Approximate values from a learned model for real and hypothetical materials:

amorphous 42.9Nb$_{2}$O$_{5}$–57.1ZrO$_{2}$ (mol%); ML-r²SCAN+rVV10 (remark: a learned potential made the glass); density 4.83 g/cm³